Machine-learning estimates, not calculations

crystal	theory	remark	result
Fm-3m La(111)/P-6m2 TaN(11-20)	surrogate r2SCAN+rVV10	-	work of separation (WoS) 3.12 J/m2
Pm-3m ScRh3(111)/Pa-3 PdSb2(111)	surrogate r2SCAN+rVV10	-	work of separation (WoS) 2.86 J/m2
Pm-3m TaIr3(110)/Pm-3m TbMg(100)	surrogate r2SCAN+rVV10	-	work of separation (WoS) 4.5 J/m2
Fm-3m Co(111)/Pm-3m FeRh(110)	surrogate r2SCAN+rVV10	-	work of separation (WoS) 4.78 J/m2
Fd-3m Bi2Sn2O7(110)/P3_121 Te(10-10)	surrogate r2SCAN+rVV10	-	work of separation (WoS) 0.25 J/m2
Pt3Sn(111) on Ga2O3(100) (β-gallia structure)	surrogate r2SCAN+rVV10	this method failed a lab check: a work of adhesion's change between two substrates	interfacial cleavage energy 0.7 J/m2
Pm-3m VIr3(100)/Fm-3m La(111)	surrogate r2SCAN+rVV10	-	work of separation (WoS) 4.21 J/m2
Pm-3m RuAl(100)/Fd-3m Ti2C(100)	surrogate r2SCAN+rVV10	-	work of separation (WoS) 6.75 J/m2
Aem2 Ta3S2(010) on Fm-3m NaCl(100)	surrogate r2SCAN+rVV10	this method failed a lab check: work of separation	work of separation (WoS) 0.21 J/m2
P4/mmm CoPt(101)/Im-3m W(110)	surrogate r2SCAN+rVV10	-	work of separation (WoS) 5.06 J/m2
R-3c GaF3(01-12)/Pnnm FeSe2(010)	surrogate r2SCAN+rVV10	-	work of separation (WoS) 0.69 J/m2
I-43d Y2C3(100) on Pna21 CdP2(100)	surrogate r2SCAN+rVV10	this method failed a lab check: work of separation	work of separation (WoS) 1.32 J/m2
I4/m Nb5Te4(110) on P63/mmc Co(10-11)	surrogate r2SCAN+rVV10	-	work of separation (WoS) 1.94 J/m2
P2/c ScNbO4(110)/Fm-3m Cs2PbCl6(110)	surrogate r2SCAN+rVV10	-	work of separation (WoS) 0.34 J/m2
Fm-3m Rb2Se(110)/Pm-3m BaZrO3(110)	surrogate r2SCAN+rVV10	-	work of separation (WoS) 0.81 J/m2
I4_1/amd ThCl4(001)/Fm-3m Xe(100)	surrogate r2SCAN+rVV10	-	work of separation (WoS) 0.11 J/m2